Estimates, from a fitted model

compound | ML-estimated static dielectric constant
NdK₃S₃O₁₂, 7.9
Cs₂N₃I, 6.2
PtCuI₄Cl₂, 8.4
thallium manganese selenide Tl₂MnSe₃, 25.5
lanthanum manganese copper sulfide La₂MnCuS₆, 20.4
chromium cadmium sulfide CrCd₅S₆, 10.3
barium strontium tin oxide Ba₃SrSn₂O₆, 17.8
rubidium copper trifluoride, 7.0
Li₂Na₂B₁₀Se₁₇, 7.6
MnTiN2, 35.4
sodium indium rhodium oxide NaInRh₄O₈, 11.8
strontium tantalum niobium oxide Sr₅Ta₂.₈₂Nb₁.₁₈O₁₅, 33.7
intermetallic Be₂Sn, 17.1
Ni₃SeO₆, 8.8
lutetium titanium oxide Lu₄Ti₃O₁₂, 44.7
MgSr₂Ge₂S₇, 9.3